Estimated by a model fitted to DFT

Within surrogate r2SCAN+rVV10, Si(100) [Fd-3m] on top of FeGa3(001) [P42/mnm] is found to have a work of separation of 2.2 J m-2.
Within surrogate r2SCAN+rVV10, TmTl(100) [Pm-3m] on top of Y5Ge3(10-10) [P63/mcm] is found to have a work of separation of 2.4 J m-2.